Crystal  Functional  Remark  Hole barrier [eV]
Pt(110) on top of RbHoS₂(101̄4)  ML-r2SCAN+rVV10 with HSE06 band edges  this method failed a lab check; 4f levels left out  1.97
WB₂(0001) on top of ferroelectric orthorhombic HfO₂(110)  ML-r2SCAN+rVV10 with HSE06 band edges  this method failed a lab check  4.19
Ta₂GaC(0001) on top of SrGd₂O₄(001)  ML-r2SCAN+rVV10 with HSE06 band edges  this method failed a lab check; 4f levels left out  3.89
P63/mmc AuSn(0001) on C2/m HgCdO2(100)  ML-r2SCAN+rVV10 with HSE06 band edges  this method failed a lab check  1.84
Ru(101̄0) on top of RbGeI₃(110)  ML-r2SCAN+rVV10 with HSE06 band edges  this method failed a lab check  -0.32
NiAl(110) on top of InNbO₄(110)  ML-r2SCAN+rVV10 with HSE06 band edges  this method failed a lab check  3.80
Cr₂AlC(0001) on top of rhombohedral MoS₂(0001)  ML-r2SCAN+rVV10 with HSE06 band edges  this method failed a lab check  0.74
Pnma HfSi(210) on P63/mmc MoTe2(0001)  ML-r2SCAN+rVV10 with HSE06 band edges  this method failed a lab check  0.89